Calculated results with some random noise added

crystal & symmetry & system & theory & remark & result \\
\hline
beta-Ga$_2$O$_3$ & - & complex of a vacant O site and Si on the Ga site & approximate HSE & Si_Ga–v_O(+3) has rearranged away from the named sites & transition level above valence band (+3/+1) 2.92 eV \\
HfO2 & Pca21 & Ta on Hf's site next to Y on Hf's site & approximate HSE & - & transition level above valence band (+1/0) 0.77 eV \\
alpha-GaN & - & complex of a vacant N site and Ge on the Ga site & approximate HSE & - & transition level above valence band (+2/+1) 2.39 eV \\
cubic Y$_2$O$_3$ & - & complex of N on the O site and F on the O site & approximate HSE & - & transition level above valence band (+1/0) 2.1 eV \\
bixbyite In2O3 & Ia-3 & Ga on In's site next to interstitial O & approximate HSE & - & transition level above valence band (+1/0) 1.3 eV \\
α-quartz GeO2 & P3121 & Al on Ge's site next to P on Ge's site & approximate HSE & - & transition level above valence band (+1/0) 0.71 eV \\
wurtzite AlN & No. 186 & complex of Be on the Al site and B on the Al site & approximate HSE & the host may rearrange around B_Al–Be_Al(+1) & transition level above valence band (+1/0) 0.22 eV \\
beta-Si3N4 & P63/m & C on Si's site next to O on N's site & approximate HSE & - & transition level above valence band (-1/-2) 4.24 eV \\
4H-SiC & No. 186 & complex of an interstitial H atom and a vacant Si site & approximate HSE & v_Si–H_i can rearrange into a lower defect & transition level above valence band (-2/-3) 2.52 eV \\
diamond-cubic Ge & No. 227 & Si–vacancy pair & approximate HSE & - & transition level above valence band (0/-1) -0.19 eV \\
zincite (ZnO) & - & complex of a vacant Zn site and Li on the Zn site & approximate HSE & - & transition level above valence band (-1/-2) 1.22 eV \\
alpha-quartz SiO$_2$ & No. 154 & complex of Hf on the Si site and B on the Si site & approximate HSE & the host may rearrange around B_Si–Hf_Si(+1) & transition level above valence band (+1/0) 0.46 eV \\
C & Fd-3m & P on C's site next to P on C's site & approximate HSE & P_C–P_C(0) has rearranged away from the named sites; the host may rearrange around P_C–P_C(0); P_C–P_C(-1) has rearranged away from the named sites; the host may rearrange around P_C–P_C(-1) & transition level above valence band (0/-1) 4.04 eV \\
ordered Hf$_{0.5}$Zr$_{0.5}$O$_2$ & No. 7 & complex of Y on the Zr site and N on the O site, chemically ordered alloy & approximate HSE & - & transition level above valence band (+2/+1) 1.41 eV \\
alpha-Al2O3 & R-3c & Ga on Al's site next to Ge on Al's site & approximate HSE & some electrons of Ga_Al–Ge_Al(-3) may be the host's own & transition level above valence band (-1/-3) 8.1 eV \\
diamond cubic Si & - & complex of an interstitial Co atom and substitutional Sn & approximate HSE & at or just beyond a band edge in HSE06 & transition level above valence band (+1/0) 1.13 eV \\
molybdenite (MoS$_2$) & No. 194 & complex of O on the S site and C on the S site & approximate HSE & C_S–O_S(0) has its parts in two layers; C_S–O_S(-1) has its parts in two layers & transition level above valence band (0/-1) 0.58 eV \\
zinc-blende InP & - & complex of an interstitial H atom and Se on the P site & approximate HSE & - & transition level above valence band (+2/0) 0.54 eV \\
zinc-blende ZnS & No. 216 & complex of an interstitial H atom and Al on the Zn site & approximate HSE & - & transition level above valence band (+2/0) 1.89 eV \\
InGaZnO$_4$ & No. 10 & complex of antisite Zn on the Ga sublattice and N on the O site, chemically ordered alloy & approximate HSE & the host may rearrange around N_O–Zn_Ga(+2) & transition level above valence band (+2/-1) 1.5 eV \\
monoclinic ZrO$_2$ & No. 14 & complex of Hf on the Zr site and Cl on the O site & approximate HSE & - & transition level above valence band (+1/0) 4.76 eV \\
wurtzite BeO & - & B on the Be site & approximate HSE & - & transition level above valence band (-1/-3) 8.51 eV \\
zinc-blende GaAs & No. 216 & complex of an interstitial H atom and Be on the Ga site & approximate HSE & at or just beyond a band edge in HSE06 & transition level above valence band (0/-2) 1.33 eV \\
Si$_2$N$_2$O & No. 36 & F on the O site & approximate HSE & - & transition level above valence band (+1/-1) 3.8 eV \\